A fitted model's guesses.

- amorphous As36Ge19Al12Te33: ML-r²SCAN+D3 (remark: a learned potential made the glass) estimated energy gap excluding band tails 1.23 eV
- amorphous Ge₄₆Se₂₆As₁₇Te₁₁: ML-r²SCAN+D3 (remark: a learned potential made the glass) estimated energy gap excluding band tails 1.21 eV
- Na3BeAlSi2O8 (space group P21212): ML-r2SCAN ion-clamped dielectric constant 2.40
- Sr₄CoRuO₈ (space group Cm): ML-HSE06, on the structure from r²SCAN+U ion-clamped dielectric constant 4.95
- Zn8Hg3PtS12 (space group P1): ML-r2SCAN compression modulus 71 GPa
- Mn2NbS6 (space group C2/m), neutral S vacancy, S-rich: ML-r²SCAN+rVV10 formation enthalpy 1.09 eV
- (112̄0) GeSi₂O₆ surface (space group R3m): ML-r2SCAN ionisation energy 8.00 eV
- AlAs0.5Sb0.5/Zn0.4375Cd0.5625S0.3125Te0.6875 on GaAs0.5Sb0.5(110): ML-HSE06+SOC (remark: this method failed a lab check) CBO (Zn₀.₄₃₇₅Cd₀.₅₆₂₅S₀.₃₁₂₅Te₀.₆₈₇₅ relative to AlAs₀.₅Sb₀.₅) -0.39 eV
- Zn₂VO₃(AsO₄) (space group Cm): ML-r2SCAN conduction-band effective mass 3.6 m_e
- (011̄) GaHo₂V₃O₁₂ surface (space group P1̄): ML-r2SCAN (remark: 4f levels left out) ionisation energy 7.53 eV
- amorphous Te₅₅Ge₂₅As₂₀: ML-r²SCAN+rVV10 (remark: a learned potential made the glass) mass density (ρ) 5.29 g/cm³
- Cu(111) on Zr-terminated CaZrO₃(010) (orthorhombic perovskite type): ML-r²SCAN+rVV10 with HSE06 band edges n-type SBH 2.31 eV